Formula & Space group & Method & Result \\
\hline
monoclinic WTeO$_{6}$ & P2$_{1}$/c & ML-r²SCAN & electronic contribution to the dielectric constant 5.21 \\
huttonite (ThSiO$_{4}$) & - & ML-r²SCAN & r2SCAN electronic dielectric constant 3.80 \\
monoclinic Ag$_{2}$NiO$_{4}$ & C2/c & ML-r2SCAN+U and HSE06 & electronic contribution to the dielectric constant 9.6 \\
Y3FeO6 & Cmc21 & ML-HSE06, on the structure from r2SCAN & electronic contribution to the dielectric constant 3.94 \\
rhombohedral Fe$_{2}$GaVO$_{6}$ & R3 & ML-HSE06 & electronic contribution to the dielectric constant 5.36 \\
monoclinic Sc5NbZnO13 & P21, no. 4 & ML-r²SCAN & electronic contribution to the dielectric constant 4.74 \\
rhombohedral PPoBr & R3m & ML-HSE06+D3 & electronic contribution to the dielectric constant 11.6 \\
tetragonal ZrPtO$_{4}$ & I4$_{1}$/a & ML-HSE06 & electronic contribution to the dielectric constant 6.21 \\